{"compound": "Si5F12", "space_group": "P21/c, No. 14", "method": "ML-DFT-HSE06", "reflectivity below the band gap": 0.0390}
{"compound": "(10-11) CoCrO2 surface", "space_group": "P63/mmc, No. 194", "method": "ML-r²SCAN+U", "predicted forbidden gap width at the crystal surface [eV]": 1.01}
{"compound": "Ca2Mg5As3N2", "space_group": "I4/mmm, No. 139", "method": "ML-DFT-r2SCAN", "bulk modulus B [GPa]": 76}
{"compound": "Sc2Ni4N", "space_group": "I41/amd, No. 141", "method": "ML-DFT-r2SCAN", "average imaginary part of the interband relative permittivity (800–2500 nm)": 34.6}